A fitted model's guesses

## VCoSi–Si(111) interface
ML-r2SCAN with HSE06 band edges results
remark: this method failed a lab check
n-type barrier height: 0.52 eV

## RhSi–GaSb(001) interface
ML-r2SCAN with HSE06 band edges results
remark: this method failed a lab check
n-type barrier height: 0.36 eV

## TaV2–β-Ga2O3(001) interface
ML-r2SCAN with HSE06 band edges results
remark: this method failed a lab check
n-type barrier height: 0.05 eV

## VNi3–BP(001) interface
ML-r2SCAN with HSE06 band edges results
remark: this method failed a lab check
n-type barrier height: 1.25 eV

## ErGa3–Ga2AsSb(001) interface
ML-r2SCAN with HSE06 band edges results
remark: this method failed a lab check; 4f levels left out
n-type barrier height: -0.07 eV

## RhBi2–Si(001) interface, with interfacial Cl
ML-r2SCAN with HSE06 band edges results
remark: this method failed a lab check
n-type barrier height: 0.62 eV

## ErH2–AlN(0001) interface
ML-r2SCAN with HSE06 band edges results
remark: this method failed a lab check; 4f levels left out
n-type barrier height: 1.29 eV

## Ti3Cu4–Cd2SeTe(001) interface
ML-r2SCAN with HSE06 band edges results
remark: this method failed a lab check
n-type barrier height: -0.07 eV